Estimates, from a fitted model

# ML-estimated Young's modulus [gigapascals]; ML-estimated linear thermal expansion coefficient [×10⁻⁶ K⁻¹]; ML-estimated mean atomic volume [Å³ per atom]; ML-estimated melting temperature [K]; ML-estimated formation enthalpy [eV/atom]
Ti$_{0.885}$Cr$_{0.1053}$As$_{0.0067}$O$_{0.0018}$ (#229) 105, 10.1, 16.87, 1590, -0.02
Ru0.75Co0.25 390, 8.4, 13.00, 2018, 0.04
Hf$_{0.18}$Ti$_{0.82}$ 118, 7.8, 18.46, 1793, -0.03
Fm-3m YS2 108, 13.3, 20.3, 1776, -2.00
CoNbSi0.9Ge0.1 324, 8.5, 13.53, 2063, -0.67
Ag$_2$AlMn 90, 18.1, 16.26, 1219, -0.09
Ti$_{0.8}$Mo$_{0.2}$C 487, 7.9, 10.31, 3105, -0.83